Estimates, from a fitted model

# ML-estimated optical dielectric constant; ML-estimated polycrystalline bulk modulus [GPa]; ML-estimated band gap [electronvolts]
Gd2Ti1.8Te0.2O7, 5.3, 186, 3.66
Cd0.9Co0.1F2 (Fm-3m), 2.39, 99, 5.63
Cd0.92Zn0.08As2, 11.1, 45.8, 0.99
CsPrTe2, 5.9, 26.6, 2.29
MnHg2S3, 7.2, 42.5, 1.79
NaTe, 6.0, 17.5, 1.14
Sc0.2Bi1.8Te3, 30.1, 36.7, 0.24
O15Pd3Sn3Y4, 4.63, 166, 1.86
FeReO3, 7.3, 198, 1.10
Cu3O25Sm3Ta7, 5.0, 155, 2.30
Ba3O7Ti2 (I4/mmm), 4.71, 120, 3.31
K0.6Rb0.4F, 1.90, 30.2, 10.21
K0.3Rb0.7F (Fm-3m), 1.94, 29.2, 10.07
In0.65PGa0.35, 9.3, 75, 1.77
Au2Se3, 13.4, 32.3, 0.93
RbGaSe2, 4.47, 23.8, 2.71
Al3B13N16, 4.14, 263, 5.99
Co7O12P, 6.1, 180, 1.39
AlCrRbS4Tl, 5.3, 32.7, 1.74
Zn0.01Cd0.99As2, 11.4, 44.2, 1.02
InO2Tl (C2/c), 5.4, 68, 2.47
Au2O7TaTm, 5.3, 129, 2.30
InS3Tb, 7.1, 76, 1.73
KS2Tl, 5.3, 23.7, 2.26
Br12Sb2Sr, 3.83, 10.6, 2.35
N7Re3, 11.2, 171, 1.26
CaLa2O4, 4.20, 100, 5.19
Al0.7In0.3N, 4.68, 178, 3.69
CrSbSe2Te, 16.9, 40.6, 0.43
Y0.1MnSb1.9Te4 (R-3m), 30.4, 31.0, 0.28
BaAl2B1.95Sb0.05O7, 2.37, 81, 5.76
C7TaO12, 2.66, 16.0, 3.65